(100)-oriented tetragonal Sr₃SiSc₄ surface in P4/mmm, No. 123
functional: ML-r2SCAN meta-GGA
surface energy: 0.63 J/m2

monoclinic MnAl₂Ga₂Hg₃Se₁₀ in C2, No. 5
functional: ML-HSE06 hybrid DFT
predicted band gap: 1.80 eV